a crystalline NbSc electrode on alumina was studied in ML-r²SCAN (remark: a learned potential made the glass; this method failed a lab check), where its effective work function equals 3.49 eV.
Within ML-r²SCAN, largely disordered LaMo on amorphous Al2O3 (remark: a learned potential made the glass; this method failed a lab check) is found to have an effective work function of 3.21 eV.
a crystalline Ag3Ti electrode on zirconia was studied in ML-r²SCAN (remark: a learned potential made the glass; this method failed a lab check), where its effective work function equals 3.83 eV.
Within ML-r²SCAN, Os3Al on amorphous Al2O3 (remark: a learned potential made the glass; this method failed a lab check) is found to have an effective work function of 4.23 eV.
Within ML-r²SCAN, crystalline Nb3Ir on amorphous HfO2 with 4.5 O/nm² between them (remark: a learned potential made the glass; this method failed a lab check) is found to have an effective work function of 4.11 eV.
a crystalline PbC electrode on zirconia was studied in ML-r²SCAN (remark: a learned potential made the glass; this method failed a lab check), where its effective work function equals 4.13 eV.
LaIn on amorphous Al2O3 was studied in ML-r²SCAN (remark: a learned potential made the glass; this method failed a lab check), where its effective work function equals 3.41 eV.
Within ML-r²SCAN, a LaMg electrode on hafnium oxide (remark: a learned potential made the glass; this method failed a lab check) is found to have an effective work function of 3.27 eV.
a Ba3Au electrode on zirconia was studied in ML-r²SCAN (remark: a learned potential made the glass; this method failed a lab check), where its effective work function equals 3.54 eV.
a LaTa electrode on alumina, with 4.5 interfacial O atoms per nm² was studied in ML-r²SCAN (remark: a learned potential made the glass; this method failed a lab check), where its effective work function equals 3.14 eV.
Within ML-r²SCAN, a crystalline Zr3WN4 electrode on hafnium silicate (remark: a learned potential made the glass; this method failed a lab check) is found to have an effective work function of 4.60 eV.
crystalline V3HfC4 on amorphous ZrO2 with 4.5 O/nm² between them was studied in ML-r²SCAN (remark: a learned potential made the glass; this method failed a lab check), where its effective work function equals 3.78 eV.